crystal  symmetry  case  theory  electron work function [eV]
Ca1 Co4 La2  R-3m, no. 166  (10-14) facet  ML-r²SCAN  2.73
Ta4SeS  P4/nmm  (001) surface  ML-r²SCAN  3.81
VNi6Zn  P4/mmm  (201) surface  ML-r²SCAN  4.85
Ag1 S4 Ti1 Zr1  Imma, no. 74  (110) facet  ML-r2SCAN+D4  4.76